Within ML-r2SCAN+SOC, monoclinic Ag₂Na₂Rb₄Se₃O in Cc, no. 9 is found to have a spin-orbit-induced spin splitting in the conduction band of 0.1 meV.
Ruddlesden–Popper Pb₂Cs₃Br₇ was studied in ML-r2SCAN+SOC, where its spin-orbit-induced spin splitting in the conduction band equals 0.0 meV.
orthorhombic Ag₂SrSe₂ in Pnma, no. 62 was studied in ML-r2SCAN+SOC, where its spin-orbit-induced spin splitting in the conduction band equals 0.0 meV.
Within ML-r2SCAN+SOC, C14H10ClN3Se in P-1 is found to have a spin-orbit-induced spin splitting in the conduction band of 0.0 meV.
MgZn2SO6 in C2/c was studied in ML-r2SCAN+SOC, where its spin-orbit-induced spin splitting in the conduction band equals 0.0 meV.
Within ML-r2SCAN+SOC, monoclinic Fr₂B₁₄H₁₇N₂Cl₅ in P2₁, no. 4 is found to have a spin-orbit-induced spin splitting in the conduction band of 0.1 meV.
La3PO3 in C2/m was studied in ML-r2SCAN+SOC, where its spin-orbit-induced spin splitting in the conduction band equals 0.0 meV.
monoclinic Sn₂ZrF₈ in C2/m, no. 12 was studied in ML-r2SCAN+SOC, where its spin-orbit-induced spin splitting in the conduction band equals 0.0 meV.
orthorhombic HfInCuSe₂O in Cmcm, no. 63 was studied in ML-r2SCAN+SOC, where its spin-orbit-induced spin splitting in the conduction band equals 0.0 meV.
Within ML-r2SCAN+SOC, monoclinic C₉H₁₃P₃OSSn in P2₁, no. 4 is found to have a spin-orbit-induced spin splitting in the conduction band of 0.1 meV.
monoclinic UCa₃N₄ in P2/c, no. 13 was studied in ML-r2SCAN+SOC, where its spin-orbit-induced spin splitting in the conduction band equals 0.0 meV.
Within ML-r2SCAN+SOC, monoclinic Pb₃Cu₂I₈ in C2/m, no. 12 is found to have a spin-orbit-induced spin splitting in the conduction band of 0.0 meV.
RbGaS2 in C2/c was studied in ML-r2SCAN+SOC, where its spin-orbit-induced spin splitting in the conduction band equals 0.0 meV.
Within ML-r2SCAN+SOC, tetragonal NbK₂CsO₄ in I-42m, no. 121 is found to have a spin-orbit-induced spin splitting in the conduction band of 0.0 meV.
Cs8K3RbPa4S16 in P2/m was studied in ML-r2SCAN+SOC, where its spin-orbit-induced spin splitting in the conduction band equals 0.0 meV.
triclinic Y₄Se₇S in P1, no. 1 was studied in ML-r2SCAN+SOC, where its spin-orbit-induced spin splitting in the conduction band equals 0.2 meV.
Within ML-r2SCAN+SOC, CsRb2CdSbP2 in Cmm2 is found to have a spin-orbit-induced spin splitting in the conduction band of 0.4 meV.
Within ML-r2SCAN+SOC, tetragonal BiAg₃O₃ in I4₁, no. 80 is found to have a spin-orbit-induced spin splitting in the conduction band of 15.2 meV.
monoclinic C₅H₆N₂O₂S in C2/c, no. 15 was studied in ML-r2SCAN+SOC, where its spin-orbit-induced spin splitting in the conduction band equals 0.0 meV.
monoclinic Sr₄RbGe₄NCl₁₄ in P2₁, no. 4 was studied in ML-r2SCAN+SOC, where its spin-orbit-induced spin splitting in the conduction band equals 0.5 meV.
monoclinic ZnPaRbTeF₆ in Cc, no. 9 was studied in ML-r2SCAN+SOC, where its spin-orbit-induced spin splitting in the conduction band equals 21.7 meV.
Within ML-r2SCAN+SOC, orthorhombic H₃₅C₂₄N₅O₄ in Fddd, no. 70 is found to have a spin-orbit-induced spin splitting in the conduction band of 0.0 meV.
hexagonal Cu₂Ca₂Sb₂O in P6₃/mmc, no. 194 was studied in ML-r2SCAN+SOC, where its spin-orbit-induced spin splitting in the conduction band equals 0.0 meV.
monoclinic C₁₁H₁₈O₃S₂ in C2, no. 5 was studied in ML-r2SCAN+SOC, where its spin-orbit-induced spin splitting in the conduction band equals 0.0 meV.